{"formula": "InAl2S4", "sg": "Imm2", "xc": "ML-GW (G₀W₀@r²SCAN)", "predicted band gap [eV]": 3.82}
{"formula": "BaNd2PdO5", "sg": "P4/mbm", "case": "Ba and Pd on each other's sites, charge: 0", "xc": "ML-DFT (r2SCAN)", "energy to exchange two nearby atoms [eV]": 4.79}